Estimates, from a fitted model

For each compound: ML-estimated band gap [electron volts]; ML-estimated Vickers hardness H_V [GPa]; ML-estimated linear expansion coefficient [10⁻⁶/K]; ML-estimated characteristic Debye temperature [kelvin]; ML-estimated polycrystalline shear modulus [gigapascals]
Na4PbI6: 3.07 0.50 37 132 7.3
Sn0.05Pb0.95Cl2: 4.22 0.35 26 147 10.5
F-43m Ga0.96Al0.04Sb: 0.77 4.3 6.5 271 33.1
KO2Tm: 6.08 4.0 13 403 57
Fm-3m Co0.84Zn0.16O: 2.91 6.1 13 489 65
TiAl6In3SnN11: 3.09 11 4.7 581 84
Rb2SI6: 1.51 0.73 40 113 6.4
Cs2ZnSn3Te8: 1.16 1.2 21 129 9.0
Mg2N0.09C2.91: 2.32 5.8 12 631 49.0
GaN0.92O0.08: 3.19 16 4.3 599 108
La2Se5Ti0.15Zr0.85: 1.02 2.8 15 246 33.2
Bi2Ge2Se5: 0.63 1.0 16 193 22.7
N0.12B1.88O3: 4.86 9 14 615 38.1
InMgO3: 3.90 8 9 519 75
Sr0.1La0.9CoO3: 0.62 10 11 438 77
Pnma Ba0.15Ge0.85Se: 1.34 1.6 16 215 18.2
K0.6Na0.4F: 10.51 0.47 33 380 21.0
SrGaAlSe4: 3.23 2.5 14 234 21.3
Li2SnHgSe4: 1.50 1.3 10 192 13.5
Eu2CsInTe5: 0.98 1.4 20 134 11.8
NaCaV3O9: 2.89 4.8 10 394 26.4
SrFe2P1.8As0.2: 0.39 5.4 12 389 55
Rb4Nb3S14: 2.08 1.3 30 188 9.1
Tb2EuBeO5: 2.64 9 10 414 75
K0.1Na0.9SnP: 1.04 2.5 19 271 20.3
BaAg2Ge0.1Sn0.9Se4: 1.40 1.4 15 161 14.3
Fm-3m CsF0.15I0.85: 5.90 0.23 46 118 6.5
Ba1.75Sr0.25MgMoO6: 2.68 12 11 463 80
AlN5O14: 4.50 1.6 26 295 10.4
ScAgSe2: 1.35 1.4 14 216 24.1
Cs0.3K1.7IrCl6: 1.61 1.0 34 148 6.8
KBaP: 1.31 1.8 21 205 13.6